Values estimated by a neural network for materials that may not exist.

SrRhGe$_{3}$ (I4mm, no. 107), (100) facet by ML-RPBE -> adsorption energy of CO by RPBE -1.3 eV
TiH$_{2}$Se$_{2}$ (C2/m, no. 12), (110) facet by ML-r²SCAN+rVV10 -> work function 4.9 eV
Ba$_{2}$NF (R3m, no. 160), (11$\bar{2}$0) facet by ML-r2SCAN meta-GGA -> ionization energy 1.9 eV
In$_{0.375}$Ga$_{0.625}$As$_{0.4375}$Sb$_{0.5625}$/In$_{0.6875}$Ga$_{0.3125}$As heterojunction on InSb(001) by ML-HSE06+SOC (remark: this method failed a lab check) -> electron barrier from the first layer into the second -0.3 eV
Ba$_{0.5}$Sr$_{0.5}$TiO$_{3}$/potassium niobate heterojunction on BaSn$_{0.5}$Ge$_{0.5}$O$_{3}$(001) by an ML model of a dielectric-dependent hybrid+SOC (remark: this method failed a lab check) -> hole barrier from the first layer into the second 0.2 eV
Fe2HTeO6 (P1) by ML-r²SCAN+U -> hole mass 10 m_e
Y$_{2}$NiGe$_{6}$ (Cmmm, no. 65) by ML-r2SCAN meta-GGA -> predicted band gap 0.0 eV
Mg$_{2}$IrSi (P6$_{3}$/mmc, no. 194) by ML-r2SCAN meta-GGA -> phonon-limited resistivity at 300 K 13 μΩ cm
lecontite (NH$_{4}$NaSO$_{4}$·2H$_{2}$O), (001) facet, from the bulk band edges by ML-HSE06 hybrid DFT -> ionization energy 7.8 eV
CaYAlO$_{4}$ (Cmm2, no. 35) by ML-r2SCAN meta-GGA -> predicted band gap 4.4 eV
amorphous Sm0.7Be0.3O1.35 on GaN by ML-r²SCAN with hybrid band edges (remark: a learned potential made the glass; this method failed a lab check; 4f levels left out) -> electron barrier 1.6 eV
a-Al$_{2}$O$_{3}$ covered by crystalline HfTaC$_{2}$, with 2 interfacial O atoms per nm² by ML-r2SCAN meta-GGA (remark: a learned potential made the glass; this method failed a lab check) -> effective work function 5.3 eV